Predictions of a model fitted to DFT for possibly hypothetical materials (not simulated directly):

1. HgAgLaSrO4 [P2/m, monoclinic]: ML-r²SCAN (remark: without LO-TO splitting) top zone-centre optical mode 656 cm-1
2. Ni3CaO4 (211) [Pm-3n, cubic]: ML-r²SCAN E_surf 1.72 J/m2
3. InxAl1−xAs (x = 0.375)/AlAs1−xSbx (x = 0.5) heterojunction (substrate: GaSb(001)): ML-HSE06 + spin-orbit coupling (remark: this method failed a lab check) conduction band discontinuity ΔEc (positive if higher in AlAs0.5Sb0.5) 0.30 eV
4. BaTiO3/PbTixGe1−xO3 (x = 0.5) heterojunction (substrate: LaGaO3(001)): an ML model of a dielectric-dependent hybrid + spin-orbit coupling (remark: this method failed a lab check) conduction band discontinuity ΔEc (positive if higher in PbTi0.5Ge0.5O3) 0.78 eV
5. ordered CuIn0.5Ga0.5TeSe [C2, monoclinic], F replacing Te (FTe): ML-r²SCAN+rVV10 with HSE06 band edges (remark: further charges may be stable) transition level ε(0/−1) measured from the VBM 0.68 eV
6. stack of two FeSeCl monolayers: ML-r²SCAN+rVV10 (remark: this method failed a lab check) ideal work of separation 0.247 J/m2
7. Ar (111) [Fm-3m] deposited on SnSe2 (0001) [P-3m1]: ML-r²SCAN+rVV10 with HSE06 band edges valence band discontinuity ΔEv (positive if higher in Ar) -4.67 eV
8. InxGa1−xSb (x = 0.4375)/In0.625Ga0.375As0.4375Sb0.5625 heterojunction (substrate: InAs(001)): ML-HSE06 + spin-orbit coupling (remark: this method failed a lab check) conduction band discontinuity ΔEc (positive if higher in In0.625Ga0.375As0.4375Sb0.5625) -0.44 eV
9. ZnO (10-10) contacted by TaPd3: ML-r²SCAN interfacial energy 0.85 J/m2
10. rubidium magnesium trichloride [P63/mmc, hexagonal]: ML-HSE electronic part of the relative permittivity (εel) 2.61
11. strontium metavanadate [C2/m, monoclinic], Sr vacancy diffusion, ion charge: 2, path: the easiest: ML-r²SCAN on a learned potential's paths migration energy 1.29 eV
12. HfS2 (0001) [P-3m1] with an AlAsO4 (10-12) [P3121] overlayer: ML-r²SCAN+rVV10 (remark: this method failed a lab check) work of separation W_sep 0.36 J/m2